Predictions of a model fitted to DFT:

| Formula | Theory | Unrelaxed work of separation [J/m²] |
|---|---|---|
| Pd (100)/ML GaSe | ML-r2SCAN+rVV10 | 1.25 |
| NbSe₂/ML α-In₂Se₃ (octahedral In down) | ML-r2SCAN+rVV10 | 0.24 |
| NiTe₂/ML PtS₂ | ML-r2SCAN+rVV10 | 0.30 |
| Mg (0001)/ML BiOCl | ML-r2SCAN+rVV10 | 0.33 |
| Re (10-10)/ML α-In₂Se₃ (tetrahedral In down) | ML-r2SCAN+rVV10 | 4.63 |
| monolayer antimonene on ZrN(100) | ML-r2SCAN+rVV10 | 1.41 |
| monolayer PtSe2 on Os(10-10) | ML-r2SCAN+rVV10 | 2.44 |
| monolayer BiOCl on TiSe2 | ML-r2SCAN+rVV10 | 0.22 |